Estimates, from a fitted model

compound | ML-estimated Young's modulus [gigapascals]
Pt0.97Rh0.03, 166
Er-Cu-Ni-Sn compound Er2Cu0.12Ni1.88Sn, 105
CuPtO2, 136
HoBa2Ge3 (holmium barium germanide) (Fddd, No. 70), 70
LaBe10.8Se1.2, 219
Ni-V compound NiV2, 194
Mo6I8K, 24.4
Fm-3m TiC0.8918B0.0182, 459
Fe3.04Co0.96N (iron cobalt nitride), 180
Gd-Cd-Au compound GdCd5Au3, 81
Sc1.1Yb0.9Si2O7 (C2/m, No. 12), 202
Dy3Nb0.31Ta0.69O7 (dysprosium niobium tantalum oxide) (Fm-3m, No. 225), 206
Mn-Fe-Sn compound Mn1.3Fe1.7Sn, 132
TiS0.0132C0.3168N0.58, 447
Co6 Dy3 Fe2 Sn5 Zr2, 161
Ti2Zr3C2O0.87N2.13, 370